Calculated results with some random noise added

compound	symmetry	case	functional	remark	result
alpha-Al2O3	R-3c	Mg on Al's site next to a vacancy of Al	approximate HSE	Mg_Al–v_Al(+2) can rearrange into a lower defect; the host may rearrange around Mg_Al–v_Al(+2); Mg_Al–v_Al(+1) can rearrange into a lower defect; the host may rearrange around Mg_Al–v_Al(+1); Mg_Al–v_Al can rearrange into a lower defect	ε(2+/+) − E_v -0.27 eV
monoclinic hafnium(IV) oxide	-	N–Sc defect pair (N_{O}–Sc_{Hf})	approximate HSE	-	E_b (energy released on pairing) for (N_{O}-Sc_{Hf})^2- formed from N_{O}^- + Sc_{Hf}^- -0.26 eV